Q: What does an ML model of the study of a defect (r²SCAN, against HSE06's band edges) give for P on Se's site in KLiZn4Se5 in Pmc21 (remark: further charges may be stable)?
A: The defect formation energy (DFE) with EF at the center of the band gap, under defect-favoring growth conditions is 0.51 eV.

Task: estimate the ML-r²SCAN with HSE06 band edges result for a hydrogen interstitial (H_i) in Sr9Cu2Zn4O14 in C2/m, monoclinic (at the defect's most favorable μ limit) (remark: further charges may be stable).
Answer: defect formation enthalpy with the Fermi energy at midgap 0.84 eV

Task: estimate the ML model of the study of a defect (r²SCAN, against HSE06's band edges) result for interstitial F in FrPO3 in Pbcm (remark: further charges may be stable).
Answer: defect formation energy (DFE) with EF at the center of the band gap, under defect-favoring growth conditions 0.76 eV

Task: estimate the ML-r²SCAN with HSE06 band edges result for interstitial Zr in BaZrWO6 in P-31c (in the growth that favours it most) (remark: further charges may be stable).
Answer: defect formation enthalpy with the Fermi energy at midgap -1.11 eV

Task: estimate the ML model of the study of a defect (r²SCAN, against HSE06's band edges) result for a manganese atom occupying a copper lattice site (Mn_Cu) in Cu2HgGeTeS3 in Cm, monoclinic (remark: further charges may be stable).
Answer: defect formation energy (DFE) with EF at the center of the band gap, under defect-favoring growth conditions 0.27 eV

Task: estimate the ML model of the study of a defect (r²SCAN, against HSE06's band edges) result for interstitial B in Sc2Se3 in Fddd (remark: further charges may be stable).
Answer: defect formation energy (DFE) with EF at the center of the band gap, under defect-favoring growth conditions 2.40 eV

Task: estimate the ML model of the study of a defect (r²SCAN, against HSE06's band edges) result for a tin atom occupying an antimony lattice site (Sn_Sb) in Sb2W3O12 in P21/c, monoclinic (remark: further charges may be stable).
Answer: defect formation energy (DFE) with EF at the center of the band gap, under defect-favoring growth conditions 1.12 eV

Q: What does ML-r²SCAN with HSE06 band edges give for a copper atom occupying a rhodium lattice site (Cu_Rh) in ZnRhSe2 in I-42d, tetragonal (at the defect's most favorable μ limit) (remark: further charges may be stable)?
A: The defect formation enthalpy with the Fermi energy at midgap is 0.14 eV.